Within ML-DFT-r2SCAN, non-crystalline Sb37Ge19S26Se18 (remark: a learned potential made the glass) is found to have a static relative permittivity of 22.1. amorphous Zr47Ba39Hf14 oxide was studied in ML-r2SCAN with HSE06's shift (remark: a learned potential made the glass; this method failed a lab check), where its estimated optical gap E_opt from Tauc extrapolation equals 5.23 eV. Interstitial H in SrClF in P4/nmm was studied in ML-r2SCAN with HSE06 band edges (remark: further charges may be stable), where its (1-/0) acceptor level above the valence band equals 4.71 eV. Within ML-r2SCAN+rVV10, Zn2SnGeN4 in Pc is found to have a ΔHf of -0.26 eV/atom. monoclinic Nb4Ti4Ba3O21 in C2/c was studied in ML-DFT-r2SCAN, where its valence-band hole effective mass equals 4.6 m0. Within an ML model of a dielectric-dependent hybrid + SOC, a LaLuxY1−xO3 (x = 0.75)/Ba0.5Pb0.5Hf0.5Ti0.5O3 heterostructure on a (001) BiIn0.75Lu0.25O3 substrate (remark: this method failed a lab check) is found to have a CBO (second layer − the first layer) of -2.87 eV. Within ML-DFT-r2SCAN, monoclinic RuYSnSrO6 in Pc (remark: without LO-TO splitting) is found to have a maximum zone-center phonon frequency (no LO-TO splitting) of 693 1/cm. Within ML-r2SCAN with HSE06 band edges, Ga_i in tetragonal BaMo4O16P2 in I-42m (in the growth limit that most favours this defect) (remark: further charges may be stable) is found to have a defect formation energy with EF halfway between the VBM and CBM of 2.94 eV. Within ML-DFT-HSE06, N_O in tetragonal calcium molybdate (CaMoO4) in I4_1/a (remark: further charges may be stable) is found to have a (0/1+) donor level above the valence band of 2.00 eV. Within ML-r2SCAN+rVV10, the (111) surface of K2U2SnTe6 in C2/m is found to have an IP of 4.16 eV. VSb2 on O-terminated diamond(001) was studied in ML-DFT-r2SCAN, where its interface energy per unit area equals -2.17 J m-2. Within ML-DFT-r2SCAN, TiRuPtCu in Pmmm is found to have a ħω_p of 4.30 eV.